Crystal  Symmetry  Case  Method  Remark  Result
Dy2ZnS2O14Cr2  P-1  300 K  ML-DFT-r2SCAN  -  κ_lat without phonon-isotope scattering 2.25 W/(m K)
amorphous GeSbTe (atomic ratio Ge:Sb:Te = 7:6:87)  -  -  an ML model of a learned potential  -  density ρ 5.78 g/cc
InGe3  P-4m2  (211) surface  ML-DFT-r2SCAN  -  surface energy per unit area 0.70 J/m^2
TiN  Fm-3m  -  ML-r²SCAN, quasi-harmonic to first order  -  αV/3 at 300 K (r2SCAN) 6.9 ppm/°C
Fe  P4132  dilute Mg solute  ML-DFT-r2SCAN  -  solution energy relative to the elemental solute 0.92 eV
CH4N6  P21/c  -  ML-r²SCAN+rVV10  -  valence-band hole effective mass 10.7 m₀
BiMg2O2(PO4)  Cmcm  Bi and Mg on each other's sites, charge: 0  ML-DFT-r2SCAN  -  close anti-site pair energy 2.09 eV
RbLa4Mg2O4F9  C2/c  -  ML-DFT-r2SCAN  -  electron effective mass 8.9 m₀
Rh4Hf5Ge (100)  C2/m  -  ML-RPBE  -  ΔE_O (RPBE) -2.32 eV
Ba2CaTeO6  Fm-3m  Ag on Ba's site  ML-DD-RSH-CAM  further charges may be stable  (+/0) thermodynamic transition level above the valence band edge 1.63 eV
CaO  Fm-3m  F_{O} center  ML-DFT-HSE06  further charges may be stable  (+/0) thermodynamic transition level above the valence band edge 5.35 eV
GaSb (110)–Au3In interface  -  -  ML-r²SCAN with HSE06 band edges  this method failed a lab check  n-SBH 0.48 eV
amorphous GeAsS (atomic ratio Ge:As:S = 15:25:60)  -  -  an ML model of a learned potential  -  density ρ 2.79 g/cc
Ti2Sc2CSb2  Pc  -  ML-DFT-r2SCAN  -  predicted energy gap 0.00 eV
junction between AgNbO3 and Y0.5Bi0.5Al0.25Lu0.75O3, coherently strained to (001)-oriented BiAl0.25Sc0.75O3  -  -  an ML model of a dielectric-dependent hybrid+SOC  this method failed a lab check  conduction band offset ΔEc (positive if lower in AgNbO3) 2.18 eV
HfB12 (110)/K2PtCl4 (001)  -  -  ML-r²SCAN+rVV10  this method failed a lab check  work of separation W_sep 0.48 J/m^2